Calculated results with some random noise added

[approximate hybrid DFT (HSE06)] Si2N2O (Cmc21), B on Si's site next to N on O's site: binding energy (positive if they attract) (B_Si(0) + N_O(0) → B_Si–N_O(0)) = 0.84 eV
[approximate hybrid DFT (HSE06)] ordered Hf0.5Zr0.5O2 (Pc), nearest-neighbor Si_{Hf}–V_{Zr} pair, an ordered alloy (remark: Si_Hf–v_Zr(0) can rearrange into a lower defect; the host may rearrange around Si_Hf–v_Zr(0); Si_Hf–v_Zr can rearrange into a lower defect; v_Zr(0) can rearrange into a lower defect; the host may rearrange around v_Zr(0); v_Zr can rearrange into a lower defect): binding energy (positive if they attract) (Si_Hf(0) + v_Zr(0) → Si_Hf–v_Zr(0)) = 0.66 eV
[approximate hybrid DFT (HSE06)] monoclinic hafnium oxide (P21/c), nearest-neighbor Y_{Hf}–H_{i} pair: binding energy (positive if they attract) (between neutral defects) = 4.97 eV
[approximate hybrid DFT (HSE06)] zinc oxide (ZnO), nearest-neighbor S_{O}–V_{Zn} pair (remark: S_O–v_Zn can rearrange into a lower defect): binding energy (positive if they attract) (S_O(0) + v_Zn(-2) → S_O–v_Zn(-2)) = 0.94 eV
[approximate hybrid DFT (HSE06)] monoclinic zirconia, nearest-neighbor Hf_{Zr}–V_{Zr} pair (remark: the host may rearrange around Hf_Zr–v_Zr(-1); Hf_Zr–v_Zr can rearrange into a lower defect; the host may rearrange around v_Zr(-1); v_Zr can rearrange into a lower defect): binding energy (positive if they attract) (Hf_Zr(0) + v_Zr(-1) → Hf_Zr–v_Zr(-1)) = -0.15 eV
[approximate hybrid DFT (HSE06)] 4H-silicon carbide, nearest-neighbor S_{C}–Ti_{Si} pair: binding energy (positive if they attract) (S_C(+2) + Ti_Si(0) → S_C–Ti_Si(+2)) = 1.07 eV
[approximate hybrid DFT (HSE06)] hexagonal La2O3 (P-3m1), Al on La's site next to Zr on La's site: binding energy (positive if they attract) (Al_La(0) + Zr_La(+1) → Al_La–Zr_La(+1)) = 0.63 eV
[approximate hybrid DFT (HSE06)] aluminum nitride (AlN), nearest-neighbor Ge_{Al}–N_{i} pair (remark: the host may rearrange around Ge_Al–N_i(-4); Ge_Al–N_i(-4) may not be converged): transition level below conduction band (-2/-4) = 0.32 eV
[approximate hybrid DFT (HSE06)] zinc-blende SiGe (F-43m), P on Si's site next to a vacancy of Ge, an ordered alloy (remark: P_Si–v_Ge(0) can rearrange into a lower defect; P_Si(+1) can rearrange into a lower defect; v_Ge(0) can rearrange into a lower defect): binding energy (positive if they attract) (between neutral defects) = 2.27 eV
[approximate hybrid DFT (HSE06)] β-gallium oxide (C2/m), nearest-neighbor S_{O}–Ti_{Ga} pair: binding energy (positive if they attract) (S_O(0) + Ti_Ga(+1) → S_O–Ti_Ga(+1)) = -0.2 eV
[approximate hybrid DFT (HSE06)] aluminum arsenide (AlAs), V_{Al} (remark: v_Al(+1) can rearrange into a lower defect; v_Al can rearrange into a lower defect): transition level above valence band (+1/0) = 0.65 eV
[approximate DFT (r2SCAN)] TiO2 (P42/mnm), Ag migration by the interstitial mechanism, rutile, charge +1: migration barrier (along [0 0 1]) = 0.52 eV
[approximate hybrid DFT (HSE06)] quartz (silica) (P3221), nearest-neighbor C_{Si}–K_{i} pair: binding energy (positive if they attract) (C_Si(+1) + K_i(+1) → C_Si–K_i(+2)) = 0.47 eV
[approximate DFT (r2SCAN)] MoS2 (P63/mmc), Ge migration by the interstitial mechanism, bulk 2H, charge 0 (remark: r2SCAN's barrier changed by -0.16 eV from the smaller supercell to the larger, so it may not be converged in the cell's size): migration barrier (within the (0 0 1) plane) = 0.53 eV
[approximate hybrid DFT (HSE06)] germanium (Ge), nearest-neighbor Al_{Ge}–P_{Ge} pair: binding energy (positive if they attract) (Fermi level at the valence band's top) = 0.68 eV
[approximate DFT (r2SCAN)] gallium arsenide (GaAs), V_{As}-mediated P_{As} diffusion, charge state +1: migration barrier (in all three dimensions) = 2.75 eV
[approximate hybrid DFT (HSE06)] alpha-Al2O3 (R-3c), C on O's site next to Hf on Al's site: transition level above valence band (0/-1) = 4.5 eV
[approximate hybrid DFT (HSE06)] bulk 2H-tungsten disulfide, V_{S}-mediated Cl_{S} diffusion, charge state +1 (remark: At the highest saddle the closed shell isn't the lowest electronic state): migration barrier (at least along [1 0 0]) = 3.65 eV
[approximate DFT (r2SCAN)] WC-type tantalum nitride, vacancy-mediated vanadium diffusion on the tantalum sublattice: migration barrier (within the (0 0 1) plane) = 3.04 eV
[approximate hybrid DFT (HSE06)] indium phosphide (InP), molybdenum diffusing interstitially, charge state +1, unpaired electrons: 5 (remark: The test that the top is a first-order saddle didn't settle): migration barrier (in all three dimensions) = 1.06 eV
[approximate hybrid DFT (HSE06)] InGaZnO4 (P2/m), Sn on In's site next to W on In's site, an ordered alloy: binding energy (positive if they attract) (Sn_In(+1) + W_In(+1) → Sn_In–W_In(+2)) = -0.31 eV
[approximate hybrid DFT (HSE06)] argutite (germanium dioxide), nearest-neighbor Ga_{Ge}–Sb_{Ge} pair: binding energy (positive if they attract) (Fermi level at mid-gap) = 0.33 eV
[approximate DFT (r2SCAN)] rutile tin dioxide, hydrogen diffusing interstitially, charge state +1: migration barrier (along [0 0 1]) = 1.06 eV
[approximate hybrid DFT (HSE06)] β-silicon nitride (P63/m), nearest-neighbor Al_{Si}–Mg_{Si} pair: binding energy (positive if they attract) (Al_Si(0) + Mg_Si(0) → Al_Si–Mg_Si(0)) = 0.37 eV
[approximate hybrid DFT (HSE06)] zircon-type hafnium silicate, nearest-neighbor N_{O}–Ti_{Hf} pair: binding energy (positive if they attract) (N_O(-1) + Ti_Hf(-2) → N_O–Ti_Hf(-3)) = -1.17 eV
[approximate hybrid DFT (HSE06)] zinc-blende ZnS (F-43m), Ag on Zn's site next to Na on Zn's site (remark: the host may rearrange around Ag_Zn–Na_Zn(+1)): transition level below conduction band (+1/0) = 3.57 eV
[approximate DFT (r2SCAN)] YOF (R-3m), In migration by the interstitial mechanism, rhombohedral, charge +1: migration barrier (within the (0 0 1) plane) = 1.29 eV
[approximate hybrid DFT (HSE06)] gallium nitride (GaN), nearest-neighbor B_{Ga}–In_{Ga} pair: binding energy (positive if they attract) (B_Ga(+1) + In_Ga(0) → B_Ga–In_Ga(+1)) = 0.48 eV
[approximate hybrid DFT (HSE06)] h-BN (P63/mmc), Be on B's site next to a vacancy of B (remark: Be_B–v_B can rearrange into a lower defect; v_B can rearrange into a lower defect): binding energy (positive if they attract) (Be_B(-1) + v_B(0) → Be_B–v_B(-1)) = 1.29 eV
[approximate hybrid DFT (HSE06)] rhombohedral lanthanum aluminate, fluorine diffusing interstitially, charge state +1 (remark: r2SCAN's barrier changed by +0.34 eV from the smaller supercell to the larger, so it may not be converged in the cell's size; At the highest saddle the closed shell isn't the lowest electronic state): migration barrier (within the (0 0 1) plane) = 2.27 eV
[approximate hybrid DFT (HSE06)] silicon (Si), nearest-neighbor In_{Si}–Te_{Si} pair: binding energy (positive if they attract) (Fermi level at mid-gap) = 1.33 eV
[approximate hybrid DFT (HSE06)] 2H-WSe2 (P63/mmc), Ta on W's site next to a vacancy of W: transition level below conduction band (0/-1) = 1.35 eV